Estimates from a network trained on simulations for real and hypothetical materials (not first-principles results).

- Ge4TeS3 (space group P-1, triclinic), neutral point defect V_S, S-rich limit: ML-r²SCAN+rVV10 formation energy 2.22 eV
- Cs16ScSb7O32 (space group P63mc): ML-r2SCAN meta-GGA formation energy -1.65 eV per atom
- ZnCo2La (space group P4/mmm, tetragonal): ML-r2SCAN meta-GGA plasma frequency 3.32 eV
- La8Mg2N9 (space group R-3m, rhombohedral): ML-DFT (PBEsol) bulk modulus 117 GPa
- H16C10NClO4 (space group P21/m, monoclinic): ML-r²SCAN+rVV10 hole mass 7.8 m_e
- Ca2(NO3)(OH)3 (space group P-62m, hexagonal), point defect V_H: ML-HSE06 hybrid DFT (remark: further charges may be stable) transition level above valence band (0/-1) 2.87 eV
- NdN(100) [Fm-3m]/InS(101) [Pnnm] heterojunction: ML-r²SCAN+rVV10 with HSE06 band edges (remark: 4f levels left out) valence offset (film less substrate) 0.27 eV
- tetragonal As2O5, point defect C_As: ML-HSE06 hybrid DFT (remark: further charges may be stable) transition level above valence band (0/-1) 1.33 eV
- AgCuFeCrO4 (space group Cm): ML-HSE06 hybrid DFT predicted band gap 2.18 eV
- Zn2GeSiP4 (space group I-4), V on Ge's site: ML-HSE06 hybrid DFT (remark: further charges may be stable) transition level above valence band (+1/0) 0.01 eV
- β-(AlxGa1−x)2O3 (x = 0.375)/β-Al1.5In0.25Ga0.25O3 interface, strained to β-Al1.25In0.25Ga0.5O3 (−201): an ML model of a dielectric-dependent hybrid with spin–orbit coupling (remark: this method failed a lab check) hole barrier from the first layer into the second 0.03 eV
- Mg2GaZrAs3Te (space group P21, monoclinic): ML-HSE06 hybrid DFT predicted band gap 1.25 eV
- Mg(0001) [P63/mmc]/V2MoO8(010) [Cmm2]: ML-r²SCAN+rVV10 (remark: this method failed a lab check) work of separation 3.49 J/m²
- Hf3TaMn6Ru2 (space group R3m): ML-r2SCAN meta-GGA phonon-limited resistivity at 300 K 106 μΩ cm
- non-crystalline yttrium silicon oxynitride (Y0.9Si0.1O0.62N0.62): ML-r²SCAN with HSE06's shift (remark: a learned potential made the glass; this method failed a lab check) predicted Tauc gap 3.12 eV
- Bi3Cu4O4S4 (space group I4/mmm, tetragonal), (1 1 2) surface: ML-r²SCAN+rVV10 work function 5.17 eV
- Cs2TeOF4 (space group Cmcm, orthorhombic): ML-r2SCAN meta-GGA (remark: without LO-TO splitting) highest zone-center phonon 815 cm⁻¹
- Fm-3m BaF2(110) on F-43m AlAs(110): ML-r²SCAN+rVV10 with HSE06 band edges valence offset (film less substrate) -5.46 eV
- GeSe2 (space group P-3m1, trigonal), (0001) surface, from the bulk band edges: ML-HSE06 hybrid DFT ionization energy 6.23 eV
- LiCaP (space group P1), (1-10) surface, from the bulk band edges: ML-r2SCAN meta-GGA ionization energy 3.33 eV
- Zr9S2(001) [I41/amd]/Mg2Sn(111) [Fm-3m]: ML-r²SCAN+rVV10 (remark: this method failed a lab check) work of separation 1.99 J/m²
- Sr3ZnCd2S6 (space group Pmm2, orthorhombic): ML-HSE06 hybrid DFT electronic permittivity 4.89
- BeF2(10-11) [P3121]/Ge(100) [Fd-3m] heterojunction: ML-r²SCAN+rVV10 with HSE06 band edges valence offset (film less substrate) -7.24 eV
- MoSi2(101) [I4/mmm]/Y2SiO5(11-1) [C2/c] interface, coincidence cell 2: ML-r²SCAN+rVV10 with HSE06 band edges (remark: this method failed a lab check) electron barrier 2.32 eV
- LiEr6S8 (space group Fm-3m): ML-r²SCAN+rVV10 bulk modulus 86 GPa
- CaAs2Se4 (space group P21, monoclinic), at a temperature of 300 K: ML-r²SCAN+rVV10 isotopically pure lattice thermal conductivity 0.86 W/(m K)
- DyPN2 (space group Pnma, orthorhombic): ML-r²SCAN, quasi-harmonic to first order mean linear thermal expansion at 300 K by r2SCAN 6.7 10⁻⁶/K
- Y3BiTi4O14 (space group Ama2, orthorhombic): ML-r²SCANh (remark: without LO-TO splitting) highest zone-center phonon 819 cm⁻¹
- Pt2TlSe3 homobilayer: ML-r²SCAN+rVV10 (remark: this method failed a lab check) work of separation 0.478 J/m²
- AsS2 (space group Pc, monoclinic), point defect N_S: ML-DD-RSH-CAM (remark: further charges may be stable) transition level above valence band (0/-1) 1.09 eV
- YCuBAuS4 (space group P3m1, trigonal), point defect Zr_Y: ML-r²SCAN with HSE06 band edges (remark: further charges may be stable) transition level above valence band (+1/0) 1.52 eV
- Ge–a-In2Si2O7 interface: ML-r²SCAN with hybrid band edges (remark: a learned potential made the glass; this method failed a lab check) electron barrier 0.95 eV